Neural-network predictions.

Task: estimate the ML-r²SCAN+U result for PbZnMnF6 in P-31c.
Answer: electron effective mass 0.61 mₑ

Task: estimate the ML-r²SCAN result for Cu3Ag2Ta8 in P2/m, #10.
Answer: Drude plasma energy ħΩ_p 3.62 eV

Task: estimate the ML-r²SCAN result for the (110) surface of SrZnSnO4 in P4122.
Answer: surface energy 0.88 J/m^2

Q: What does ML-r²SCAN give for the Ni3Sn4/AlGaAs2 (001) contact?
A: The interface energy is 0.94 J/m^2.

Q: What does ML-r²SCAN+U+rVV10 give for the (001) Cs2Ni5Co2O6(VO4)2 surface in P-1, #2?
A: The surface energy is 0.24 J/m^2.

Q: What does ML-r²SCAN+rVV10 give for the (001) YSb3O6 surface in P21, #4?
A: The VBM depth below vacuum is 5.62 eV.

Task: estimate the ML-r²SCAN result for Sr2PdSi3 in Fmmm, #69.
Answer: Drude plasma energy ħΩ_p 3.09 eV

Q: What does ML-G0W0 with spin-orbit coupling give for As2Si2O7 in C2/m, #12?
A: The predicted band gap Eg is 6.36 eV.

Task: estimate the ML-HSE06 with spin–orbit coupling result for the AlAsP (P fraction 0.25)–GaAsP (P fraction 0.5625) heterointerface, strained to AlP0.8125Sb0.1875 (001) (remark: this method failed a lab check).
Answer: conduction band offset ΔEc (positive if lower in AlAs0.75P0.25) 0.38 eV

Task: estimate the ML-r²SCAN result for amorphous SiO2/HfO2 with a mixed-oxide dipole layer (50% Be, 50% Pa) (remark: a learned potential made the glass; this method failed a lab check; the HfO2 is largely crystalline).
Answer: ΔVth -0.064 V

Task: estimate the ML-r²SCAN result for Sr2Au2InSi3 in Cm.
Answer: bulk modulus B0 71 GPa

Q: What does ML-r²SCAN give for RbAsF6 in R-3, #148 (remark: without LO-TO splitting)?
A: The highest-frequency Γ mode without LO–TO splitting is 684 1/cm.

Task: estimate the ML-r²SCAN+rVV10 with HSE06 band edges result for ZrO2-terminated BaZrO3 (001) (cubic perovskite structure) with a Zn (0001) overlayer.
Answer: n-type SBH 1.59 eV

Q: What does ML-r²SCAN give for a neutral O vacancy in AgGe2O2(AsO4) in C2/c (O-rich)?
A: The energy of formation is 2.78 eV.

Task: estimate the ML-r²SCAN+rVV10 result for C16H18CdN12O2S2 in P-1, #2.
Answer: electron effective mass 8.4 mₑ

Task: estimate the ML-r²SCAN result for Ca2CuMoP3 in P4mm, #99.
Answer: E_f -0.83 eV atom⁻¹